Output of a DFT surrogate for possibly hypothetical materials

The (21-30) surface of LuCo3Si2 (P6/mmm) was studied in ML-DFT-PBEsol, where its surface energy σ equals 2.54 J/m2.
Within ML-r²SCAN+U, the ScInW$_{2}$O$_{8}$(01$\bar{1}$2) surface (P$\bar{3}$m1, #164) is found to have a surface energy σ of 0.31 J/m2.